Approximate values from a learned model for possibly hypothetical materials (not first-principles results).

Task: estimate the ML-HSE06 result for a-Sc–Ti–O (38.1 at.% Sc, 1.6 at.% Ti and 60.3 at.% O) (remark: a learned potential made the glass).
Answer: estimated energy gap including band tails 4.76 eV

Task: estimate the ML-HSE06 result for a-Al–Y–Si–O (21.6 at.% Al, 9.6 at.% Y, 7.3 at.% Si and 61.5 at.% O) (remark: a learned potential made the glass).
Answer: estimated energy gap including band tails 5.45 eV

Task: estimate the ML-r²SCAN+D3 result for a-GeSiAsTeSe (atomic ratio Ge:Si:As:Te:Se = 15:11:11:55:8) (remark: a learned potential made the glass).
Answer: estimated E$_g$ excluding tail states 1.11 eV

Task: estimate the ML-HSE06 result for amorphous Si74Al21Pt5 oxide (remark: a learned potential made the glass).
Answer: estimated energy gap including band tails 5.39 eV

Task: estimate the ML-HSE06 result for a-Si–Ta–O (17.7 at.% Si, 13.4 at.% Ta and 68.9 at.% O) (remark: a learned potential made the glass).
Answer: estimated energy gap including band tails 5.15 eV

Task: estimate the ML-r²SCAN+D3 result for a-SiTeSe (atomic ratio Si:Te:Se = 43:4:53) (remark: a learned potential made the glass).
Answer: estimated E$_g$ excluding tail states 2.08 eV

Q: What does ML-r²SCAN give for a-Si–Sc–O (30.5 at.% Si, 3.4 at.% Sc and 66.1 at.% O) (remark: a learned potential made the glass)?
A: The estimated energy gap including band tails is 4.82 eV.

Q: What does ML-HSE06 give for a-SiTe (atomic ratio Si:Te = 21:79) (remark: a learned potential made the glass)?
A: The estimated E$_g$ excluding tail states is 1.53 eV.

Q: What does ML-r²SCAN+D3 give for amorphous Ga37Ge11S52 (remark: a learned potential made the glass)?
A: The estimated E$_g$ excluding tail states is 2.17 eV.

Q: What does ML-r²SCAN give for a-Sr–Si–Al–O–N (20.8 at.% Sr, 15.3 at.% Si, 6.4 at.% Al, 50.6 at.% O and 6.9 at.% N) (remark: a learned potential made the glass)?
A: The estimated energy gap including band tails is 3.31 eV.

Q: What does ML-r²SCAN give for a-Si–Al–O–N (26.1 at.% Si, 11.2 at.% Al, 50.2 at.% O and 12.5 at.% N) (remark: a learned potential made the glass)?
A: The estimated energy gap including band tails is 3.93 eV.

Q: What does ML-r²SCAN give for a-Ta–La–O–N (27.4 at.% Ta, 3 at.% La, 62.6 at.% O and 7 at.% N) (remark: a learned potential made the glass)?
A: The estimated energy gap including band tails is 3.09 eV.

Task: estimate the ML-HSE06 result for amorphous Si78Sr22 oxide (remark: a learned potential made the glass).
Answer: estimated energy gap including band tails 5.42 eV

Task: estimate the ML-r²SCAN result for a-Si–Al–Y–Ti–O–N (17.3 at.% Si, 12.8 at.% Al, 6.4 at.% Y, 1.1 at.% Ti, 55.5 at.% O and 6.9 at.% N) (remark: a learned potential made the glass).
Answer: estimated energy gap including band tails 3.26 eV

Task: estimate the ML-HSE06 result for a-AsSbSe (atomic ratio As:Sb:Se = 33:15:52) (remark: a learned potential made the glass).
Answer: estimated E$_g$ excluding tail states 2.00 eV

Q: What does ML-r²SCAN+D3 give for amorphous Ge53Si18Se15Te14 (remark: a learned potential made the glass)?
A: The estimated E$_g$ excluding tail states is 1.25 eV.

Task: estimate the ML-HSE06 result for a-Si–Al–Ti–O (16.9 at.% Si, 15.8 at.% Al, 3.2 at.% Ti and 64 at.% O) (remark: a learned potential made the glass).
Answer: estimated energy gap including band tails 4.51 eV

Task: estimate the ML-r²SCAN+D3 result for a-AsSe (atomic ratio As:Se = 42:58) (remark: a learned potential made the glass).
Answer: estimated E$_g$ excluding tail states 1.68 eV

Q: What does ML-r²SCAN give for a-Si–Sc–O (23.9 at.% Si, 11.3 at.% Sc and 64.8 at.% O) (remark: a learned potential made the glass)?
A: The estimated energy gap including band tails is 4.32 eV.

Q: What does ML-r²SCAN give for a-Si–Y–Ti–La–O (20 at.% Si, 8.1 at.% Y, 4.6 at.% Ti, 2.5 at.% La and 64.9 at.% O) (remark: a learned potential made the glass)?
A: The estimated energy gap including band tails is 3.45 eV.

Q: What does ML-HSE06 give for a-Si–La–Mg–O–N (24.7 at.% Si, 10.3 at.% La, 4.8 at.% Mg, 41.6 at.% O and 18.7 at.% N) (remark: a learned potential made the glass)?
A: The estimated energy gap including band tails is 4.37 eV.

Q: What does ML-r²SCAN+D3 give for a-GaTeSe (atomic ratio Ga:Te:Se = 10:47:43) (remark: a learned potential made the glass)?
A: The estimated E$_g$ excluding tail states is 1.02 eV.

Task: estimate the ML-r²SCAN result for a-Y–Ge–Sc–Ta–O (18.6 at.% Y, 15 at.% Ge, 1.8 at.% Sc, 1.1 at.% Ta and 63.4 at.% O) (remark: a learned potential made the glass).
Answer: estimated energy gap including band tails 3.99 eV

Task: estimate the ML-r²SCAN+D3 result for amorphous Ge13As20Si8Te59 (remark: a learned potential made the glass).
Answer: estimated E$_g$ excluding tail states 1.06 eV

Task: estimate the ML-HSE06 result for a-Si–Ta–Y–O–N (27.4 at.% Si, 7.3 at.% Ta, 1.8 at.% Y, 38.7 at.% O and 24.7 at.% N) (remark: a learned potential made the glass).
Answer: estimated energy gap including band tails 3.38 eV

Q: What does ML-HSE06 give for amorphous Si77Al15Sc8 oxynitride with 30% N (remark: a learned potential made the glass)?
A: The estimated energy gap including band tails is 4.38 eV.

Q: What does ML-r²SCAN give for amorphous Sb78Al12Y10 oxide (remark: a learned potential made the glass)?
A: The estimated energy gap including band tails is 2.61 eV.

Q: What does ML-r²SCAN give for a-Si–La–Ti–O (21.2 at.% Si, 12 at.% La, 2.1 at.% Ti and 64.7 at.% O) (remark: a learned potential made the glass)?
A: The estimated energy gap including band tails is 3.81 eV.

Q: What does ML-HSE06 give for a-Y–Si–O (32.1 at.% Y, 6.6 at.% Si and 61.3 at.% O) (remark: a learned potential made the glass)?
A: The estimated energy gap including band tails is 5.11 eV.

Q: What does ML-HSE06 give for a-Si–Sc–O (23.6 at.% Si, 11.6 at.% Sc and 64.7 at.% O) (remark: a learned potential made the glass)?
A: The estimated energy gap including band tails is 5.62 eV.

Task: estimate the ML-HSE06 result for a-LaSiTe (atomic ratio La:Si:Te = 19:5:76) (remark: a learned potential made the glass).
Answer: estimated E$_g$ excluding tail states 1.68 eV

Q: What does ML-r²SCAN give for a-Mg–Sc–Ti–Si–O (24.7 at.% Mg, 15 at.% Sc, 2.6 at.% Ti, 1.8 at.% Si and 55.9 at.% O) (remark: a learned potential made the glass)?
A: The estimated energy gap including band tails is 3.55 eV.